Surrogate-model predictions

## face-centered cubic Ni (111)/cubic KCl (100) interface
surrogate r²SCAN+rVV10 results
remark: this method failed a lab check: work of separation
ideal work of separation (W_sep): 0.4 J/m2

## Fm-3m La(111) on P21/c Co2Al9(001)
surrogate r²SCAN+rVV10 results
ideal work of separation (W_sep): 2.6 J/m2

## cubic PrH2 (111)/fluorite-type PtIn2 (111) interface
surrogate r²SCAN+rVV10 results
ideal work of separation (W_sep): 1.3 J/m2

## tetragonal TiAlN2 (110) [rock salt (100)]/hexagonal MoC (11-20) interface
surrogate r²SCAN+rVV10 results
ideal work of separation (W_sep): 2.3 J/m2